A fitted model's guesses

Crystal & Symmetry & Case & Method & Remark & Result \\
\hline
DyPdSb & F-43m & C on Sb's site, in the growth that favours it most & ML-r2SCAN with HSE06 band edges & further charges may be stable & defect formation energy at mid-gap 4.35 eV \\
Tl6Ti2O7 & C2/m & interstitial Zn & an ML model of the study of a defect (r2SCAN, against HSE06's band edges) & further charges may be stable & ΔHf of the defect at EF = E_VBM + Eg/2 in its most favorable growth limit 1.33 eV \\
SrF2 & Fm-3m & Mn on Sr's site, in the growth that favours it most & ML-r2SCAN with HSE06 band edges & further charges may be stable & defect formation energy at mid-gap 0.47 eV \\
periclase (MgO) & - & H interstitial & an ML model of the study of a defect (r2SCAN, against HSE06's band edges, with one trapped carrier's self-interaction removed) & further charges may be stable & ΔHf of the defect at EF = E_VBM + Eg/2 in its most favorable growth limit 2.63 eV \\